Learned estimates of DFT results for possibly hypothetical materials (not calculations):

According to an ML model of a learned potential, amorphous As25Ge23Al9Te35Se8 has a mass density (ρ) of 4.92 g/cm³.

According to an ML model of a learned potential, SiO2–Y2O3–Al2O3 glass (88.3 mol% SiO2, 7.8 mol% Y2O3, 3.9 mol% Al2O3) has a mass density (ρ) of 2.59 g/cm³.

According to an ML model of a learned potential, SiO2–Sc2O3–SrO glass (63.6 mol% SiO2, 13.6 mol% Sc2O3, 22.7 mol% SrO) has a mass density (ρ) of 3.10 g/cm³.

According to an ML model of a learned potential, amorphous Sb21As11Se68 has a mass density (ρ) of 4.84 g/cm³.